Q: What does ML-DFT (r2SCAN) give for amorphous Hf64Si23La13 oxide (remark: a learned potential made the glass)?
A: The εs is 15.5.

Task: estimate the ML-DFT (r2SCAN) result for amorphous Sn48Si36Ag16 oxide (remark: a learned potential made the glass).
Answer: εs 10.4

Task: estimate the ML-DFT (r2SCAN) result for melt-quenched amorphous B12H23N10Y55 (2.081 g/cc) (remark: a learned potential made the glass).
Answer: εs 15.4

Task: estimate the ML-DFT (r2SCAN) result for melt-quenched amorphous Ta0.6Sc0.23Ti0.11La0.06O2.155 (remark: a learned potential made the glass).
Answer: εs 20.3

Q: What does ML-DFT (r2SCAN) give for a-Ti0.5Y0.5 (2.389 g/cc) (remark: a learned potential made the glass)?
A: The εs is 16.0.

Task: estimate the ML-DFT (r2SCAN) result for melt-quenched amorphous Zr0.59Ba0.41O1.59 (remark: a learned potential made the glass).
Answer: εs 18.1

Task: estimate the ML-DFT (r2SCAN) result for amorphous In62Ti38 oxide (remark: a learned potential made the glass).
Answer: εs 20.6

Q: What does ML-DFT (r2SCAN) give for melt-quenched amorphous Bi0.7Si0.18Nb0.12O1.71 (remark: a learned potential made the glass)?
A: The εs is 23.8.

Q: What does ML-DFT (r2SCAN) give for melt-quenched amorphous Hf0.61Si0.15Zr0.13Al0.11O1.945 (remark: a learned potential made the glass)?
A: The εs is 15.7.

Q: What does ML-DFT (r2SCAN) give for melt-quenched amorphous SiMgLaOxNy (Si:Mg:La = 59:21:20, O:N = 62:38) (remark: a learned potential made the glass)?
A: The εs is 11.9.

Q: What does ML-DFT (r2SCAN) give for melt-quenched amorphous Zn0.8In0.13Sn0.07O1.14 (remark: a learned potential made the glass)?
A: The εs is 13.4.

Q: What does ML-DFT (r2SCAN) give for melt-quenched amorphous In0.64Ta0.36O1.86 (remark: a learned potential made the glass)?
A: The εs is 17.9.